Machine-learning estimates, not calculations

1. body-centered cubic W(100)/cubic PbSe(111): surrogate r²SCAN+rVV10 (remark: this method failed a lab check: work of separation) interface separation energy 2.7 J/m2
2. Pm-3m TmTl(100) on F-43m InP(100): surrogate r²SCAN+rVV10 (remark: this method failed a lab check: work of separation) interface separation energy 2.9 J/m2
3. P4/mbm Nb3B2(100) on F-43m GaP(110): surrogate r²SCAN+rVV10 (remark: this method failed a lab check: work of separation) interface separation energy 2.7 J/m2
4. hexagonal Mg(101̄0)/zircon GdVO₄(110): surrogate r²SCAN+rVV10 (remark: this method failed a lab check: work of separation) interface separation energy 1.2 J/m2
5. AlB2-type YbSi₂(101̄1)/bct In(110): surrogate r²SCAN+rVV10 interface separation energy 1 J/m2
6. P-3m1 Ta2C(0001) on Pmmn RuB2(110): surrogate r²SCAN+rVV10 interface separation energy 5.8 J/m2
7. Hf(0001) on LiYF4(112) (scheelite structure): surrogate r²SCAN+rVV10 (remark: this method failed a lab check: a work of adhesion's change between two substrates) work of interfacial separation per unit area 0.9 J/m2
8. bcc Cs(110)/hexagonal MgB₂(101̄1): surrogate r²SCAN+rVV10 interface separation energy 0.7 J/m2
9. Pm-3m YZn(100) on Fm-3m NiSi2(110): surrogate r²SCAN+rVV10 interface separation energy 3 J/m2
10. ZnF₂(110) (rutile structure)/Ir(111) interface: surrogate r²SCAN+rVV10 (remark: this method failed a lab check: a work of adhesion's change between two substrates) work of interfacial separation per unit area 0.7 J/m2
11. I4/mmm La2O2Te(103) on Fm-3m Li2Se(110): surrogate r²SCAN+rVV10 interface separation energy 0.7 J/m2
12. MgF₂(110) (rutile structure)/Ce(111) interface: surrogate r²SCAN+rVV10 (remark: this method failed a lab check: a work of adhesion's change between two substrates) work of interfacial separation per unit area 0.9 J/m2
13. face-centered cubic Au(100)/orthorhombic LaAsTe(001): surrogate r²SCAN+rVV10 (remark: this method failed a lab check: work of separation) interface separation energy 1.5 J/m2
14. P63/mmc Nb4AlC3(0001) on Fd-3m YPt2(110): surrogate r²SCAN+rVV10 interface separation energy 4.2 J/m2
15. cubic Co₂MnSi(110)/CsCl-type VTc(100): surrogate r²SCAN+rVV10 interface separation energy 4.8 J/m2
16. PdCoO₂(011̄2) (delafossite structure)/Mg(0001) interface: surrogate r²SCAN+rVV10 (remark: this method has passed no lab check, and failed one on pairs that react) work of interfacial separation per unit area 2.4 J/m2